Source of all values: a machine-learned model estimating the named method's output, not calculations or measurements. Some random noise has been added.

What does ML-estimated HSE06 give for the pair binding energy (positive = bound) for neutral pair from neutral constituents of a ruthenium–lanthanum defect pair (Ru_Si–La_Si) in zinc-blende SiGe (#216, ordered arrangement of the alloy atoms)? 1.0 eV.
The binding energy (positive if they attract) (between neutral defects) for substitutional indium complexed with substitutional zirconium in diamond-cubic germanium, according to ML-estimated HSE06, is about -0.2 eV.
Based on ML-estimated HSE06, the binding energy (positive if they attract) (between neutral defects) for a substitutional vanadium impurity at the germanium site adjacent to a substitutional manganese impurity at the germanium site in zinc-blende SiGe (an ordered alloy) is estimated at 1.7 eV.
The ML-estimated HSE06 functional places the Eb for neutral defects (> 0 is attractive) for a chromium–indium defect pair (Cr_{Ge}–In_{Ge}) in zinc blende SiGe (No. 216, ordered alloy structure) at 0.2 eV.
The table lists the ML-estimated HSE06 trap binding energy (last interstitial only, all species neutral, positive if trapped) for interstitial Cr trapped by a dopant-vacancy complex of composition Te4V in elemental silicon-I as 0.11 eV.
The predicted cumulative binding energy for the vacancy-dopant cluster BiGa3V in diamond-cubic germanium (#227) (remark: all defects neutral), using ML-estimated HSE06, is 3.47 eV.
Note on a vacant site bordered by one Al and two S in substitutional positions in diamond cubic elemental silicon: total neutral-cluster binding energy with ML-estimated HSE06 is about 6.9 eV.
With exchange and correlation described by ML-estimated HSE06, the complex binding energy (energy released on pairing) for neutral defects for a complex of silicon on a lattice site and a silver interstitial defect in germanium is 0.00 eV.
Based on ML-estimated HSE06, the binding energy of the complex for neutral defects (> 0 is attractive) for a pair made of a Re atom occupying a Si lattice site and an Ag atom occupying a Ge lattice site in zinc-blende SiGe (F-43m, an ordered alloy) is estimated at 1.3 eV.
Going by ML-estimated HSE06, the total binding energy (neutral cluster relative to all its separate neutral parts, positive if bound) for the B2AsV complex in diamond cubic Si (Fd-3m) should be 2.91 eV.
Note that the ML-estimated HSE06 incremental interstitial binding energy for an interstitial Ag atom trapped by a vacancy decorated with four S on adjacent substitutional sites in elemental silicon (remark: all defects neutral) is 1.6 eV.
The predicted pair binding energy (> 0 is attractive) for neutral pair from neutral constituents for a Cl–Zr defect pair (ClGe–ZrGe) in Ge, using ML-estimated HSE06, is 2.4 eV.
The ML-estimated HSE06 result for the pair binding energy (neutral pair from neutral constituents, energy cost of separating the pair) of the complex formed by a vanadium interstitial defect and germanium-site beryllium in zinc-blende Si0.5Ge0.5 (long-range-ordered alloy) is 2.2 eV.
The ML-estimated HSE06 incremental binding energy (separate cluster and interstitial minus the combined complex, all neutral) for an interstitial Zr atom trapped by the dopant-decorated vacancy S4V in Si-I is about 1.6 eV.
Here the interstitial detachment energy (cost of moving the added interstitial far from the cluster, all species neutral) for the complex formed when an extra Cu atom between lattice sites joins a dopant-vacancy complex of composition GaV in diamond cubic silicon is given by ML-estimated HSE06 as about 3.71 eV.
